Surrogate-model predictions

P63/mcm Y5Si3(0001) on P-3m1 SrMg2Bi2(0001) by ML-r2SCAN+rVV10 (remark: this method failed a lab check: work of separation) => work of separation 2.16 J/m²
film of tetragonal BaNb7O9 (001) on bcc Cr (110) by ML-r2SCAN+rVV10 => work of separation 1.88 J/m²
film of hexagonal TaB2 (10-11) on rhombohedral RbNdSe2 (10-11) by ML-r2SCAN+rVV10 (remark: this method failed a lab check: work of separation) => work of separation 0.62 J/m²
Fd-3m MgCu2(100) on I41md NbP(001) by ML-r2SCAN+rVV10 => work of separation 3.58 J/m²